Learned estimates of DFT results for real and hypothetical materials.

* tungsten iodide (WI<sub>4</sub>) (Pa-3, No. 205): ML-r2SCAN+rVV10 rate of change of the band gap with pressure -81 meV/GPa
* RhVO4 (P-1): ML-DFT (r2SCAN) rate of change of the band gap with pressure 1 meV/GPa
* calcium rhodium palladium oxide (Ca<sub>2</sub>RhPdO<sub>6</sub>) (P2<sub>1</sub>/c, No. 14): ML-DFT (r2SCAN) rate of change of the band gap with pressure -3 meV/GPa
* Ca<sub>21</sub>Hf<sub>2</sub>Zr<sub>3</sub>Zn<sub>2</sub>N<sub>22</sub> (C2, No. 5): ML-DFT (r2SCAN) rate of change of the band gap with pressure 7 meV/GPa
* CaMg2Sc2O5F2 (P2): ML-DFT (r2SCAN) rate of change of the band gap with pressure 12 meV/GPa
* cobalt gallium oxide (CoGaO<sub>3</sub>) (R-3, No. 148): ML-r2SCAN+U rate of change of the band gap with pressure 11 meV/GPa
* beryllium zirconium titanium nitride (Be<sub>3</sub>ZrTi<sub>2</sub>N<sub>6</sub>) (C2/m, No. 12): ML-DFT (r2SCAN) rate of change of the band gap with pressure -7 meV/GPa
* magnesium cobalt manganese oxide (MgCoMn<sub>3</sub>O<sub>8</sub>) (Cm, No. 8): ML-r2SCAN+U rate of change of the band gap with pressure -6 meV/GPa
* GeTiO<sub>3</sub> (R-3c, No. 167): ML-DFT (r2SCAN) rate of change of the band gap with pressure -19 meV/GPa
* zirconium molybdenum oxide (ZrMo<sub>6</sub>O<sub>20</sub>) (C2, No. 5): ML-DFT (r2SCAN) rate of change of the band gap with pressure -5 meV/GPa
* CrP<sub>5</sub>O<sub>15</sub> (P2<sub>1</sub>/m, No. 11): ML-r2SCAN+U rate of change of the band gap with pressure 12 meV/GPa
* Sr2YCu2AlO7 (Ima2): ML-DFT (r2SCAN) rate of change of the band gap with pressure 2 meV/GPa
* C<sub>18</sub>H<sub>28</sub>N<sub>2</sub>O<sub>2</sub> (P-1, No. 2): ML-r2SCAN+rVV10 rate of change of the band gap with pressure -76 meV/GPa
* Ge<sub>8</sub>H<sub>10</sub>FeN<sub>4</sub>O<sub>6</sub>S<sub>2</sub> (P-1, No. 2): ML-r2SCAN+rVV10 rate of change of the band gap with pressure -23 meV/GPa
* barium manganese vanadium oxide (BaMn<sub>2</sub>V<sub>2</sub>O<sub>8</sub>) (R-3, No. 148): ML-r2SCAN+U rate of change of the band gap with pressure -29 meV/GPa
* SrErW<sub>3</sub>ClO<sub>11</sub> (Pnnm, No. 58): ML-DFT (r2SCAN) (remark: 4f levels left out) rate of change of the band gap with pressure 6 meV/GPa
* Mg2PdRuO6 (P21/c): ML-DFT (r2SCAN) rate of change of the band gap with pressure -2 meV/GPa
* Ta3Cr3Ru2WO18 (P-1): ML-r2SCAN+U rate of change of the band gap with pressure -3 meV/GPa
* SrPSi<sub>2</sub>O<sub>7</sub> (Cmcm, No. 63): ML-r2SCAN+U rate of change of the band gap with pressure 22 meV/GPa
* MgSc<sub>2</sub>Ti<sub>3</sub>Mn<sub>3</sub>Ni<sub>3</sub>O<sub>18</sub> (R-3c, No. 167): ML-r2SCAN+U rate of change of the band gap with pressure -7 meV/GPa
* barium chromium niobium oxide (Ba<sub>2</sub>CrNbO<sub>6</sub>) (P6<sub>3</sub>/mmc, No. 194): ML-r2SCAN+U rate of change of the band gap with pressure -21 meV/GPa
* Ca2PtRhO6 (C2/m): ML-DFT (r2SCAN) rate of change of the band gap with pressure -1 meV/GPa
* lanthanum copper platinum oxide (La<sub>2</sub>CuPtO<sub>6</sub>) (P2<sub>1</sub>/c, No. 14): ML-r2SCAN+U rate of change of the band gap with pressure -2 meV/GPa
* magnesium aluminum sulfide (Mg<sub>3</sub>Al<sub>2</sub>S<sub>6</sub>) (R3, No. 146): ML-DFT (r2SCAN) rate of change of the band gap with pressure 77 meV/GPa
* Zn<sub>2</sub>MnGeO<sub>6</sub> (Cm, No. 8): ML-r2SCAN+U rate of change of the band gap with pressure 27 meV/GPa
* silver mercury cobalt fluoride (AgHgCo<sub>2</sub>F<sub>8</sub>) (Amm2, No. 38): ML-r2SCAN+U rate of change of the band gap with pressure -7 meV/GPa
* ordered Al<sub>0.5</sub>In<sub>0.5</sub>F<sub>3</sub> (Fm-3m, No. 225): ML-DFT (r2SCAN) rate of change of the band gap with pressure 68 meV/GPa
* magnesium selenide (I4/m, No. 87): ML-r2SCAN+rVV10 rate of change of the band gap with pressure 82 meV/GPa
* C<sub>12</sub>H<sub>12</sub>CdS<sub>2</sub>N<sub>6</sub> (P-1, No. 2): ML-r2SCAN+rVV10 rate of change of the band gap with pressure -44 meV/GPa
* indium bismuth vanadium oxide (InBiV<sub>2</sub>O<sub>8</sub>) (Imm2, No. 44): ML-DFT (r2SCAN) rate of change of the band gap with pressure -5 meV/GPa
* Ba4Nb2O9 (P-3c1): ML-DFT (r2SCAN) rate of change of the band gap with pressure 17 meV/GPa
* ordered Al<sub>1.5</sub>Ga<sub>0.5</sub>Zn<sub>0.75</sub>Cd<sub>0.25</sub>SeS<sub>3</sub> (P2<sub>1</sub>/c, No. 14): ML-DFT (r2SCAN) rate of change of the band gap with pressure 62 meV/GPa